ML estimates for real and hypothetical materials (not first-principles results):

Calculations on Sc6Ag5Au (Cmmm, no. 65) with ML-DFT-r2SCAN yield a Debye temperature θD of 277 K.

With ML-DFT-r2SCAN, we obtain for PdRu5Zn4 (C2/m, no. 12) a tensile modulus of 229 GPa.

With ML-r²SCAN+rVV10, we obtain for a film of Pm-3m NiAl(110) on Fd-3m Si(110), fit 2 an interface dipole of 0.0 eV.

With ML-r²SCAN+rVV10 shifted to the HSE06 gap, we obtain for Rb2PuS2I4 (C2/m, no. 12) a real part of the complex refractive index at 589 nm of 2.2.

With ML-r²SCAN with HSE06 band edges, we obtain for C on O's site in Ga4SiO8 (C2/m) (in the growth that favours it most) (remark: further charges may be stable) a formation energy (charge +1, Fermi level at VBM) of 2.2 eV.

With ML-r²SCAN+rVV10, we obtain for Sr2GaPt3Bi4 (P-4m2, no. 115) a highest plasma frequency ωp in any direction of 4.0 eV.

Calculations on ZrCoRhSn (F-43m, no. 216) with ML-DFT-r2SCAN yield an unscreened Drude plasma frequency ħω_p of 1.9 eV.

Calculations on Y2Mn3IrGa4 (P-4m2, no. 115) with ML-DFT-r2SCAN yield an interband part of Im ε(ω) at a photon energy of 3 eV of 11.